Approximate values from a learned model for real and hypothetical materials

Cu$_2$HfO$_4$ (space group C2/m, no. 12) was studied in ML-r2SCAN0, where its predicted band gap equals 4.04 eV.

Within ML-r2SCAN+rVV10 with HSE06 band edges, platinum(111)/1L h-BN (remark: this method failed a lab check) is found to have an electron barrier of 3.94 eV.

Antisite Tl on the Ce sublattice in TlCeCuS$_3$ (space group Cmcm, no. 63) was studied in ML-r2SCAN+rVV10 with HSE06 band edges (remark: further charges may be stable), where its transition level above valence band (0/-1) equals 0.38 eV.

In diffusion via vacancies in wolframite indium niobate (ion charge: 3, path: the easiest) was studied in ML-HSE06 on a learned potential's paths, where its migration barrier equals 2.29 eV.

Within ML-r2SCAN+U, Cs$_2$K$_3$Ca$_2$Mg$_3$Fe$_5$F$_{30}$ (space group Imma, no. 74) is found to have a mean electron effective mass of 30 m_e.

Within ML-r2SCAN+rVV10, amorphous Sn$_{26}$Ge$_{4.3}$Si$_3$O$_{66.7}$ (remark: a learned potential made the glass) is found to have a Young's modulus of 110 GPa.

CoGa(110) (Pm-3m)/lanthanum rhodate (100) (Pnma), fit 2 was studied in ML-r2SCAN+rVV10 (remark: this method failed a lab check), where its work of separation equals 2.13 J/m².

Within ML-HSE06 hybrid DFT, Na$_2$SrMgSb$_2$ (space group C2/c, no. 15) is found to have a predicted band gap of 1.49 eV.

Zr$_2$Co$_2$Ga$_3$In$_7$ (space group Pmm2, no. 25) was studied in ML-r2SCAN meta-GGA, where its shear modulus equals 46.6 GPa.

BaCd$_7$Te$_{16}$ (space group P-1, no. 2) was studied in ML-r2SCAN+rVV10, where its mean lattice thermal conductivity with one isotope of each element at 300 K by the Boltzmann equation in r2SCAN equals 0.49 W/(m K).

A (11-2) slab of Ba$_{19}$Sr$_{42}$GePt$_9$Rh$_7$ (space group Cm, no. 8) was studied in ML-r2SCAN meta-GGA, where its surface energy equals 0.36 J/m2.

Within ML-r2SCAN meta-GGA, a (001) slab of MgFePd (space group Amm2, no. 38) is found to have an adsorption energy of CH3 by r2SCAN of 0.37 eV.

Within ML-r2SCAN+rVV10, VNi$_3$(112) (I4/mmm)/germanium(111) (Fd-3m) (remark: this method failed a lab check) is found to have a work of separation of 3.04 J/m².

CaPt2GeP (space group I4mm) was studied in ML-HSE06 hybrid DFT, where its predicted band gap equals 0.00 eV.

A (13-3) slab of Ba$_2$CdS$_3$ (space group Cc, no. 9) was studied in ML-r2SCAN+rVV10, where its ionization energy equals 4.64 eV.

Re in W at 450 K was studied in ML-r2SCAN meta-GGA, where its free energy of segregation to grain boundaries equals -0.61 eV.

Within ML-r2SCAN meta-GGA, Ti-doped Pd at 600 K is found to have a free energy of segregation to grain boundaries of -0.02 eV.

amorphous GeTeSe (atomic ratio Ge:Te:Se = 4:43:53) was studied in ML-r2SCAN+rVV10 (remark: a learned potential made the glass), where its Young's modulus equals 16.2 GPa.

Within ML-r2SCAN+rVV10, the niobium(110)/Sr-terminated strontium stannate (010) (orthorhombic perovskite structure) interface (remark: this method failed a lab check) is found to have a work of separation of 1.32 J/m².

MnPa$_2$MoO$_8$ (space group I-4m2, no. 119) was studied in ML-r2SCAN+U, where its shear modulus equals 74 GPa.

Within ML-r2SCAN with hybrid band edges, a film of a-AlO$_{0.33}$N$_{0.78}$ on silicon (remark: a learned potential made the glass; this method failed a lab check) is found to have an electron barrier of 0.99 eV.

BaCaGa2O5 (space group P4/mmm) was studied in ML-r2SCAN+U, where its shear modulus equals 70 GPa.

Within ML-r2SCAN with HSE06 band edges, H in an interstitial position in strontium molybdate (space group I4$_1$/a, no. 88) (remark: further charges may be stable) is found to have a transition level above valence band (0/-1) of 4.78 eV.

Within ML-r2SCAN and r2SCAN+rVV10, SrCaMgSbN (space group Cmc2$_1$, no. 36) is found to have a static dielectric constant of 15.9.